Machine-learning estimates, not calculations

According to ML-DFT-r2SCAN, diffusion of interstitial niobium in rock-salt MgO [Fm-3m, #225] (q = +5) has a migration barrier of 3.49 eV.

According to ML-DFT-r2SCAN, diffusion of interstitial germanium in rhombohedral TaLiO3 [R3c, #161] (q = +2) has a migration barrier of 1.53 eV.

At the ML-predicted DFT-r2SCAN level, diffusion of interstitial iron in monoclinic HfO2 [P21/c, #14] (q = 0) shows a migration barrier of 2.33 eV.

According to ML-estimated DFT-r2SCAN, vacancy-assisted diffusion of substitutional magnesium on silicon sites in 3C-SiC [F-43m, #216] (q = +2) has a migration barrier of 5.21 eV.

At the surrogate DFT-r2SCAN level, diffusion of interstitial copper in θ-Al2O3 [C2/m, #12] (q = +2) shows a migration barrier of 0.34 eV.

At the ML-predicted DFT-r2SCAN level, Br migration by the vacancy mechanism in La2O3 [P-3m1] (hexagonal, on O's site, paired with a vacancy of O, charge +3) shows a migration barrier of 1.69 eV.

According to ML-predicted DFT-HSE06, diffusion of interstitial carbon in zircon-type ZrSiO4 [I41/amd, #141] (q = +4) has a migration barrier of 1.96 eV.

At the ML-predicted DFT-r2SCAN level, diffusion of interstitial titanium in diamond-cubic C [Fd-3m, #227] (q = +2) shows a migration barrier of 2.29 eV.

At the ML-predicted DFT-HSE06 level, diffusion of interstitial silver in bixbyite Sc2O3 [Ia-3, #206] (q = +2) shows a migration barrier of 1.5 eV.

According to ML-estimated DFT-r2SCAN, diffusion of interstitial tungsten in zinc-blende CdTe [F-43m, #216] (q = +4) has a migration barrier of 1.32 eV.

At the estimated DFT-HSE06 level, Hf migration by the interstitial mechanism in Ga2O3 [C2/m] (β-phase, charge +2) shows a migration barrier of 1.97 eV.

At the ML-predicted DFT-r2SCAN level, Au migration by the interstitial mechanism in InP [F-43m] (zinc-blende, charge +1) shows a migration barrier of 0.7 eV.

According to ML-estimated DFT-r2SCAN, vacancy-assisted diffusion of substitutional tungsten on carbon sites in rock-salt TiC [Fm-3m, #225] has a migration barrier of 4.83 eV.

According to surrogate DFT-r2SCAN, vacancy-assisted diffusion of substitutional phosphorus on oxygen sites in rutile TiO2 [P42/mnm, #136] (q = +1) has a migration barrier of 1.69 eV.

According to estimated DFT-r2SCAN, diffusion of interstitial carbon in β-Si3N4 [P63/m, #176] (q = 0) has a migration barrier of 1.11 eV.

At the estimated DFT-r2SCAN level, diffusion of interstitial fluorine in bulk 2H-WS2 [P63/mmc, #194] (q = +1) shows a migration barrier of 1.26 eV.

According to estimated DFT-r2SCAN, In migration by the interstitial mechanism in BeO [P63mc] (wurtzite, charge +3) has a migration barrier of 1.71 eV.

At the ML-DFT-r2SCAN level, diffusion of interstitial gold in monoclinic ZrO2 [P21/c, #14] (q = +1) shows a migration barrier of 2.4 eV.

According to surrogate DFT-r2SCAN, diffusion of interstitial tungsten in cuprite Cu2O [Pn-3m, #224] (q = +6) has a migration barrier of 1.56 eV.

At the estimated DFT-r2SCAN level, diffusion of interstitial hafnium in zinc-blende ZnS [F-43m, #216] (q = +4) shows a migration barrier of 1.84 eV.

According to ML-estimated DFT-HSE06, vacancy-assisted diffusion of substitutional barium on zinc sites in wurtzite ZnO [P63mc, #186] (q = -2) has a migration barrier of 1.65 eV.

At the ML-predicted DFT-r2SCAN level, diffusion of interstitial tin in orthorhombic Si2N2O [Cmc21, #36] (q = +4) shows a migration barrier of 1.39 eV.

According to estimated DFT-r2SCAN, diffusion of interstitial ruthenium in zinc-blende BAs [F-43m, #216] (q = +2) has a migration barrier of 2.57 eV.

According to estimated DFT-r2SCAN, vacancy-assisted diffusion of substitutional bromine on fluorine sites in fluorite-type CaF2 [Fm-3m, #225] (q = +1) has a migration barrier of 2 eV.